Formula & Symmetry & Theory & Result \\
\hline
Pd$_2$Os$_3$Ag$_3$NiNb$_9$ & P$\bar{3}$1m & ML-r2SCAN & plasma frequency 3.31 eV \\
InLa$_{12}$Si$_5$ & Immm & ML-r2SCAN & plasma frequency 1.42 eV \\
GaRu$_3$ & C2/m & ML-r2SCAN & plasma frequency 4.64 eV \\
Hf7Th7Fe7N & Fm-3m & an ML model of the bands' velocities (r²SCAN, with PBEsol's spin-orbit correction) & r2SCAN plasma frequency 2.01 eV \\
Pt$_3$Pd$_8$Cu$_{10}$Zr$_3$ & I$\bar{4}$2m & ML-r2SCAN & plasma frequency 3.28 eV \\
In$_4$PtMg$_5$ & P4/mmm & ML-r2SCAN & plasma frequency 7.94 eV \\
Ba$_2$As$_{15}$Al$_2$ & R$\bar{3}$m & ML-r2SCAN & plasma frequency 1.77 eV \\
Al$_3$Zn$_4$CaSr$_2$ & P$\bar{4}$m2 & ML-r2SCAN & plasma frequency 4.42 eV \\
CrSn2SbAu & P63/m & ML-r2SCAN & plasma frequency 3.60 eV \\
CaScZnGaCo2 & P312 & ML-r2SCAN & plasma frequency 2.23 eV \\
ScZrRh2 & Amm2 & ML-r2SCAN & plasma frequency 4.33 eV \\
PtZnCa$_3$ & P6/mmm & ML-r2SCAN & plasma frequency 3.58 eV \\
SrLaRh & P63/mmc & ML-r2SCAN & plasma frequency 2.38 eV \\
FeNiHgAs$_2$Pd$_3$ & Fmm2 & ML-r2SCAN & plasma frequency 3.25 eV \\
AgMnSrSi$_2$ & I$\bar{4}$m2 & ML-r2SCAN & plasma frequency 3.39 eV \\
Ru$_4$Ir$_3$CrNb$_8$ & P4/mmm & ML-r2SCAN & plasma frequency 4.76 eV \\
PdCu$_4$Zn$_2$ & Pnnm & ML-r2SCAN & plasma frequency 6.84 eV \\
ordered Al$_{1.5}$Ga$_{1.5}$Ni & P$\bar{6}$2m & ML-r2SCAN & plasma frequency 5.97 eV \\
Zn$_3$Co$_4$Mn$_2$ & P$\bar{3}$m1 & ML-r2SCAN & plasma frequency 5.01 eV \\
Pt$_5$Ge$_2$ & P4/mmm & ML-r2SCAN & plasma frequency 2.55 eV \\
SnGa$_6$In$_2$Sc$_{10}$Zr & I4mm & ML-r2SCAN & plasma frequency 2.26 eV \\
Pt$_5$CaSi$_2$ & Immm & ML-r2SCAN & plasma frequency 4.17 eV \\
AlAuTi & P6$_3$/mmc & ML-r2SCAN & plasma frequency 3.34 eV \\
GaAsF$_2$ & P4$_2$/mbc & ML-r²SCAN+rVV10 & plasma frequency 5.49 eV \\